(130) Lu₃Co₂Si₃ surface (space group Cmcm) | ML-r²SCAN | surface energy: 1.60 J/m²
PbSn₀.₇₅Hf₀.₂₅O₃/Ba₀.₅Pb₀.₅Sn₀.₂₅Ti₀.₇₅O₃ heterojunction (substrate: SrTiO₃(001)) | an ML model of a dielectric-dependent hybrid with spin–orbit coupling (remark: this method failed a lab check) | hole barrier from the first layer into the second: -0.07 eV
SiO₂/HfO₂ (amorphous, oxide dipole layer with Lu/Ra = 50/50) | ML-r²SCAN (remark: a learned potential made the glass; this method failed a lab check; the HfO2 is largely crystalline) | threshold shift: -0.687 V
AlTl₄BAu₂S₆ (space group I4̄) | ML-HSE06, on the structure from r²SCAN+rVV10 | electronic permittivity in HSE06: 7.66
amorphous La₂₂Ga₁₈O₆₀ | ML-r²SCAN+rVV10 (remark: a learned potential made the glass) | density: 5.80 g/cm³
Al₄CuO₂ (space group P6₃/mmc) | ML-r²SCAN | shear modulus: 69 GPa
Y₂CuAgGa₂ (space group P3m1) | ML-r²SCAN | predicted band gap: 0.00 eV
MnNiSn (space group P-62m) | ML-r²SCAN | formation energy: -0.14 eV per atom